Formula, Space group, Theory, Shear modulus of elasticity [GPa]
Hf₇TiZn₄Rh₄, "F-43m, No. 216", ML-DFT-r2SCAN, 47.9
RhCrO₃, "C2/c, No. 15", ML-DFT-r2SCAN, 104
Ca5CuRu4, P4/mmm, ML-DFT-r2SCAN, 27.4
Ca(N₃)₂, "P2₁/m, No. 11", ML-r2SCAN+rVV10, 22.9
Ba₆Au₂Al, "Fmmm, No. 69", ML-DFT-r2SCAN, 9.0
Sr₂Ca₃Bi₄, "P2₁, No. 4", ML-DFT-r2SCAN, 18.9
Y3Co3In, Cmcm, ML-DFT-r2SCAN, 30.4
Hf₃Ti₃As₂, "Pmmm, No. 47", ML-DFT-r2SCAN, 67
SrSn₂Bi, "P4/mmm, No. 123", ML-DFT-r2SCAN, 17.5
Y4Sn3, P2221, ML-r2SCAN+rVV10, 37.9
HfPtSn, F-43m, ML-DFT-r2SCAN, 74
Sc₂AsTeSe, "R3m, No. 160", ML-DFT-PBEsol, 14.7